# Machine-learning estimates for materials that may not exist

Within ML-r2SCAN+rVV10 on a learned potential's paths, indium diffusion via vacancies in intermetallic In8Bi7Al (space group F-43m, no. 216) (ion charge: 3, path: the easiest) is found to have a barrier height for migration of 0.93 eV.
Na migration by the vacancy mechanism in Na4MoO5 (space group P-1) (charge: 2, path: the easiest) was studied in ML-r2SCAN on a learned potential's paths, where its barrier height for migration equals 0.50 eV.
Within ML-r2SCAN on a learned potential's paths, interstitial nickel (Ni_i) diffusion in nickel gallium phosphide Ni7GaP2 (space group I4/mmm, no. 139) (path: the easiest) is found to have a barrier height for migration of 0.47 eV.
Niobium diffusion via vacancies in niobium silicide Nb3Si (space group Pm-3n, no. 223) (path: the easiest) was studied in ML-r2SCAN on a learned potential's paths, where its barrier height for migration equals 0.57 eV.
Calcium diffusion via vacancies in CaSiAs2 (space group I-42d, no. 122) (ion charge: 2, path: the easiest) was studied in ML-r2SCAN on a learned potential's paths, where its barrier height for migration equals 0.60 eV.
Interstitial nitrogen (N_i) diffusion in ordered Sc0.5Ga0.5N (space group Pmc21, no. 26) (path: the easiest) was studied in ML-HSE06 on a learned potential's paths, where its barrier height for migration equals 1.28 eV.
Interstitial cobalt (Co_i) diffusion in intermetallic CuCo (space group Pm-3m, no. 221) (path: the easiest) was studied in ML-r2SCAN on a learned potential's paths, where its barrier height for migration equals 0.27 eV.
Interstitial zinc (Zn_i) diffusion in zinc yttrium oxide ZnY2O4 (space group P213, no. 198) (ion charge: 2, path: the easiest) was studied in ML-HSE06 on a learned potential's paths, where its barrier height for migration equals 0.59 eV.
Mg migration by the interstitial mechanism in Cs2MgCdAs2 (space group P-4m2) (charge: 3, path: the easiest) was studied in ML-HSE06 on a learned potential's paths, where its barrier height for migration equals 0.57 eV.
Within ML-r2SCAN on a learned potential's paths, Y migration by the vacancy mechanism in YOF (space group F-43m) (charge: 1, path: the easiest) is found to have a barrier height for migration of 3.27 eV.
Within ML-HSE06 on a learned potential's paths, fluorine diffusion via vacancies in Sr3Nd(LiN2)2F5 (space group Cm, no. 8) (ion charge: -1, path: the easiest) is found to have a barrier height for migration of 0.87 eV.
Selenium diffusion via vacancies in PSe2 (space group P63/mmc, no. 194) (ion charge: -2, path: the easiest) was studied in ML-r2SCAN+rVV10 on a learned potential's paths, where its barrier height for migration equals 0.76 eV.
Within ML-HSE06 on a learned potential's paths, interstitial germanium (Ge_i) diffusion in GaGeAs2 (space group Cm, no. 8) (ion charge: 1, path: the easiest) is found to have a barrier height for migration of 0.45 eV.
Within ML-r2SCAN+rVV10 on a learned potential's paths, gallium diffusion via vacancies in gallium tin arsenide Ga4Sn3As (space group P-43m, no. 215) (ion charge: 3, path: the easiest) is found to have a barrier height for migration of 0.86 eV.
Within ML-HSE06 on a learned potential's paths, oxygen diffusion via vacancies in CsSc(SeO3)2 (space group P63, no. 173) (ion charge: -2, path: the easiest) is found to have a barrier height for migration of 0.48 eV.
Within ML-HSE06 on a learned potential's paths, interstitial yttrium (Y_i) diffusion in Y2S3 (yttrium sulfide) (space group Fddd, no. 70) (ion charge: 3, path: the easiest) is found to have a barrier height for migration of 2.19 eV.